Re2N [P-31m] was studied in ML-DFT-r2SCAN, where its formation energy equals 0.02 eV per atom.
Ti3AlC2 on InAlP2(001) was studied in ML-DFT-r2SCAN, where its interface energy equals -0.78 J/m².
Within ML-r2SCAN+rVV10 with HSE06 band edges, the TiSe2/SnSe2 monolayer junction (remark: this method failed a lab check) is found to have an electron barrier of 0.40 eV.
Within ML-r2SCAN+rVV10 with HSE06 band edges, a hexagonal Sc2O2S(0001)/cubic SrF2(110) stack is found to have a valence offset (film less substrate) of 4.43 eV.
trigonal PuTh2Ge2Te6Se2 [P3m1] was studied in ML-DFT-HSE06, where its predicted band gap equals 0.81 eV.
Within ML-r2SCAN+rVV10, hexagonal CaTa4O11(10-12)/marcasite-type NiSb2(010) (remark: this method failed a lab check) is found to have a work of separation of 0.66 J/m².
Within ML-DFT-r2SCAN, cubic ZrTiMg4 [F-43m] is found to have a plasma frequency of 2.50 eV.
tetragonal BaWO4(001)/tetragonal HfO2(100), coincidence cell 2 was studied in ML-r2SCAN+rVV10 (remark: this method failed a lab check), where its work of separation equals 1.26 J/m².
Within ML-DFT-r2SCAN, the hexagonal Hf2WMg6(11-20) surface [P6/mmm] is found to have a surface energy of 1.16 J/m².
Within ML-r2SCAN with hybrid band edges, the a-N2O5/Ge7Sn heterojunction (remark: a learned potential made the glass; this method failed a lab check) is found to have an electron barrier of 3.04 eV.
the orthorhombic Rb2Rh3S4(131) surface [Fmmm] was studied in ML-DFT-r2SCAN, where its ionization potential equals 3.91 eV.
Within ML-r2SCAN and r2SCAN+rVV10, orthorhombic CsCu2NbS4 [Ama2] is found to have a static dielectric constant of 7.2.
the monoclinic Hf10N9(110) surface [C2/m] was studied in ML-DFT-r2SCAN, where its work function equals 3.12 eV.
Within ML-r2SCAN+rVV10, Sc3NTe3 [P21/c] is found to have a bulk modulus of 53 GPa.
orthorhombic CaBe3CdSeS4 [Imm2] was studied in ML-DFT-r2SCAN, where its electronic permittivity by r2SCAN equals 5.24.
the AlSb/In0.0625Al0.4375Ga0.5As0.375Sb0.625 heterojunction (substrate: InAs(001)) was studied in ML-HSE06 + spin-orbit coupling (remark: this method failed a lab check), where its electron barrier from the first layer into the second equals -0.36 eV.
the trigonal CoPt2Te6(11-21) surface [P-31m] was studied in an ML model of the study of adsorption in HSE06+D4 (starting from r2SCAN's structures), where its adsorption energy of S by HSE06+D4 equals 0.04 eV.
K0.5Ag0.5NbO3/CaHf0.5Ti0.5O3 on KTaO3(001) was studied in an ML model of a dielectric-dependent hybrid + spin-orbit coupling (remark: this method failed a lab check), where its hole barrier from the first layer into the second equals 0.60 eV.
Within ML-DFT-HSE06, tetragonal Co3MnSe4 [I41cd] is found to have a predicted band gap of 1.50 eV.
Within ML-r2SCAN+rVV10 with HSE06 band edges, I-42d CuAlSe2(103) on P42/mnm TiO2(110), fit 2 is found to have a valence offset (film less substrate) of 2.44 eV.
monoclinic Bi2GaAlO6 [P21/c] was studied in ML-DFT-HSE06, where its electronic permittivity equals 5.75.
Pt3Co on amorphous ZrO2 was studied in ML-DFT-r2SCAN (remark: a learned potential made the glass; this method failed a lab check), where its effective work function equals 5.01 eV.
amorphous As34Si35S31 was studied in ML-r2SCAN+rVV10 (remark: a learned potential made the glass), where its Young's modulus equals 31.5 GPa.
cubic SrMg(110)/MoSi2-type OsAl2(001) was studied in ML-r2SCAN+rVV10 (remark: this method failed a lab check), where its work of separation equals 1.75 J/m².
a rhombohedral KNdTe2(0001)/orthorhombic FeSe2(001) stack was studied in ML-r2SCAN+rVV10 with HSE06 band edges (remark: 4f levels left out), where its valence offset (film less substrate) equals 0.89 eV.
Mn4CoTeO12 [P212121] (at 300 K) was studied in ML-r2SCAN+U, where its isotopically pure lattice thermal conductivity equals 11.3 W/(m K).
the a-Al0.6Hf0.4O1.24N0.31/Ge7Sn heterojunction was studied in ML-r2SCAN with hybrid band edges (remark: a learned potential made the glass; this method failed a lab check), where its electron barrier equals 2.82 eV.
Within ML-r2SCAN+rVV10, tetragonal Mg6N2Te3 [I4/mmm] is found to have a bulk modulus of 66 GPa.
Within an ML model of a dielectric-dependent hybrid + spin-orbit coupling, SrHfO3/AgTa0.25Sb0.75O3 on Sr0.5Pb0.5ZrO3(001) (remark: this method failed a lab check) is found to have an electron barrier from the first layer into the second of -3.58 eV.
Within ML-r2SCAN+U, the monoclinic PbCuO3(010) surface [P21/c] is found to have a surface energy of 0.86 J/m².
Within ML-DFT-r2SCAN, the (010) surface of Si2BP [P2221] (from the bulk band edges) is found to have an ionization potential of 5.16 eV.
a cubic AlP(110)/orthorhombic perovskite NaMgF3(101) stack was studied in ML-r2SCAN+rVV10 with HSE06 band edges, where its valence offset (film less substrate) equals 5.34 eV.